iron diphosphide (010) on In4Sn3O12 (01-1)
functional: ML-r2SCAN+rVV10
remark: this method failed a lab check
work of separation W_sep: 1.67 J m⁻²

sodium (110) on Cu2CdSnTe4 (001)
functional: ML-r2SCAN+rVV10
remark: this method failed a lab check
work of separation W_sep: 1.11 J m⁻²

Pmmn Cu3Ge(100) on Pm-3m SrHg(100)
functional: ML-r2SCAN+rVV10
remark: this method failed a lab check
work of separation W_sep: 1.72 J m⁻²

R3m BaTiO3(11-20) on P21/c Ba2Bi2O5(100)
functional: ML-r2SCAN+rVV10
remark: this method failed a lab check
work of separation W_sep: 0.97 J m⁻²

P63/mmc MoS2(0001) on C2/m CuNbO3(110)
functional: ML-r2SCAN+rVV10
remark: this method failed a lab check
work of separation W_sep: 0.32 J m⁻²

ruthenium (0001) on bismuth oxyfluoride (001)
functional: ML-r2SCAN+rVV10
remark: this method failed a lab check
work of separation W_sep: 0.82 J m⁻²

lithium iodide (100) on KPrS2 (10-14)
functional: ML-r2SCAN+rVV10
remark: this method failed a lab check
work of separation W_sep: 0.48 J m⁻²

magnesium germanium arsenide (100) on ferroelectric orthorhombic hafnium oxide (210)
functional: ML-r2SCAN+rVV10
remark: this method failed a lab check
work of separation W_sep: 1.31 J m⁻²

Pnma YAlO3(100) on Fm-3m TiC(100)
functional: ML-r2SCAN+rVV10
remark: this method failed a lab check
work of separation W_sep: 1.42 J m⁻²

nickel subsulfide (10-11) on magnesium oxide (100)
functional: ML-r2SCAN+rVV10
remark: this method failed a lab check
work of separation W_sep: 0.62 J m⁻²

Hf3Si2 (100) on Ca3VN3 (100)
functional: ML-r2SCAN+rVV10
remark: this method failed a lab check
work of separation W_sep: 2.00 J m⁻²

P63/mmc La(0001) on Im-3m W(111)
functional: ML-r2SCAN+rVV10
remark: this method failed a lab check
work of separation W_sep: 3.35 J m⁻²

gallium germanium telluride (0001) on yttrium orthoaluminate (110)
functional: ML-r2SCAN+rVV10
remark: this method failed a lab check
work of separation W_sep: 0.33 J m⁻²

hexagonal lanthanum (0001) on niobium (110)
functional: ML-r2SCAN+rVV10
remark: this method failed a lab check
work of separation W_sep: 2.69 J m⁻²

β-W (111) on YGaO3 (11-20) [P63cm]
functional: ML-r2SCAN+rVV10
remark: this method failed a lab check
work of separation W_sep: 2.58 J m⁻²

TiIr3 (100) on HfMo2 (100)
functional: ML-r2SCAN+rVV10
remark: this method failed a lab check
work of separation W_sep: 5.82 J m⁻²

indium (001) on beryllium selenide (110)
functional: ML-r2SCAN+rVV10
remark: this method failed a lab check
work of separation W_sep: 0.29 J m⁻²

aluminum (111) on thorium monoselenide (100)
functional: ML-r2SCAN+rVV10
remark: this method failed a lab check
work of separation W_sep: 1.39 J m⁻²

sodium arsenide (0001) on ScAlN2 (110) [wurtzite (10-10)], fit 2
functional: ML-r2SCAN+rVV10
remark: this method failed a lab check
work of separation W_sep: 0.94 J m⁻²

VNi3 (101) on indium monosulfide (100), fit 2
functional: ML-r2SCAN+rVV10
remark: this method failed a lab check
work of separation W_sep: 2.88 J m⁻²

InGaSb2 (001) [zincblende (100)] on CaPdF6 (01-12)
functional: ML-r2SCAN+rVV10
remark: this method failed a lab check
work of separation W_sep: 1.81 J m⁻²

Ta3S2 (010) on zinc orthostannate (100) [spinel (110)], fit 2
functional: ML-r2SCAN+rVV10
remark: this method failed a lab check
work of separation W_sep: 0.63 J m⁻²

Pmmn Cu3Sn(100) on Fm-3m Al(110), fit 4
functional: ML-r2SCAN+rVV10
remark: this method failed a lab check
work of separation W_sep: 2.03 J m⁻²

SrNiF6 (10-10) on zinc telluride (110), fit 2
functional: ML-r2SCAN+rVV10
remark: this method failed a lab check
work of separation W_sep: 0.78 J m⁻²